Surrogate-model predictions

estimated r²SCAN+rVV10 predicts that Fm-3m TiC(100) on P6/mmm AlB2(10-11) has a separation work of 2.5 J/m2. estimated r²SCAN+rVV10 gives CsCl-type PrMg(100) covered by hexagonal TaB2(10-12) a separation work of 3.3 J/m2. estimated r²SCAN+rVV10 gives tetragonal Hf3Ge(100) covered by CaF2-type NiSi2(110) a separation work of 3.5 J/m2. estimated r²SCAN+rVV10 predicts that rhombohedral ZnSnF6(01-12) covered by cubic KCl(110) has a separation work of 0.5 J/m2. estimated r²SCAN+rVV10 gives Fm-3m YSe(100) on P42/mnm IrO2(101) a separation work of 3.3 J/m2. estimated r²SCAN+rVV10 predicts that Sb(0001) on SiO2(110) (rutile structure) (remark: this method failed a lab check: a work of adhesion's change between two substrates) has an ideal work of separation (W_sep) of 0.3 J/m2. estimated r²SCAN+rVV10 gives Fm-3m PtSn2(111) on Fm-3m HfC(100) a separation work of 1.1 J/m2. estimated r²SCAN+rVV10 gives orthorhombic HfTe5(010) covered by body-centered cubic Ta(111) a separation work of 2.1 J/m2. estimated r²SCAN+rVV10 gives cubic PdCu3(100) covered by cubic LaTe(100) a separation work of 2.1 J/m2. estimated r²SCAN+rVV10 gives cubic MgTe2(110) covered by cubic KZnF3(100) a separation work of 0.6 J/m2. estimated r²SCAN+rVV10 predicts that Ba(110) on Al2O3(0001) (corundum structure) (remark: this method failed a lab check: a work of adhesion's change between two substrates) has an ideal work of separation (W_sep) of 1.6 J/m2. estimated r²SCAN+rVV10 gives hexagonal Tc(0001) covered by MgCu2-type NdPt2(110) a separation work of 3.6 J/m2. estimated r²SCAN+rVV10 gives the In(101)/TaN(10−11) (ε-TaN structure) interface (remark: this method has passed no lab check, and failed one on pairs that react) an ideal work of separation (W_sep) of 1.7 J/m2. estimated r²SCAN+rVV10 predicts that hexagonal TaSi2(10-10) covered by hexagonal Ti(10-10) has a separation work of 5.2 J/m2. estimated r²SCAN+rVV10 gives TiN(001) on Mo2B(101) (CuAl2 structure) (remark: this method has passed no lab check, and failed one on pairs that react) an ideal work of separation (W_sep) of 2.6 J/m2. estimated r²SCAN+rVV10 predicts that chalcopyrite MgGeAs2(100) covered by cubic TiPtSn(110) has a separation work of 1.7 J/m2.